Estimates, from a fitted model

# ML-estimated thermal conductivity k [W/(m K)]; ML-estimated mean atomic volume [Å³]
RbLaSn2O6 | 3.8 13.87
Cr₀.₁Ti₄.₉₃₂Si₂.₅₃₆Al₀.₄₃₂ | 7.6 15.56
CoYS | 4.7 17.37
TiNi₄As₂ | 5.1 12.79
TlSn₂Br₅ | 0.41 31.4
RbTbV₄O₁₂ | 2.4 15.35
Co₁.₀₇Al₁.₉₃O₄ (space group Fd3̄m, cubic) | 9 9.53
Sr₄GdB₃O₁₀ | 1.5 13.62